In place of calculations or measurements, all entries below give a machine-learned model's estimate of what the named method would yield. Some random noise has been added.

For the Eb (neutral pair from neutral constituents, energy released on pairing) of a complex of Cd replacing Ga and the C interstitial in beta-gallium sesquioxide (C2/m), ML-DFT-HSE06 yields 2.4 eV.
The ML-DFT-r2SCAN data give the dopant segregation energy for a single Ti interstitial at the interface of Si(110) with an overlayer of Sb (remark: an idealized interface) as about -0.3 eV.
Property: work of separation after relaxation; system: RuAl(110) bonded to Hf-terminated SrHfO3(101) with H at 0.30 monolayer coverage in between (remark: this method failed a lab check: a work of adhesion's change between two substrates); ML-r2SCAN+rVV10 value: 1.6 J m⁻².
Turning to a complex of a N interstitial defect and P replacing Hf in HZO (HfZrO<sub>4</sub>) (Pc, ordered alloy), the ML-DFT-HSE06 binding energy E<sub>b</sub> (neutral defects, positive = bound) amounts to about 4.44 eV.
Q: What is the ML-DFT-HSE06 binding energy E_b for neutral defects (isolated defects minus complex) for a vacancy of N next to interstitial Ta in BN (F-43m)? A: 7.44 eV.
If ML-r2SCAN+rVV10 is used for the CuZn(110)/Zr-terminated Zr2SnC(0001) stack with N at a coverage of 0.50 ML between the layers (remark: this method has passed no lab check, and failed one on pairs that react), the resulting relaxed interfacial work of separation is about 2.0 J m⁻².
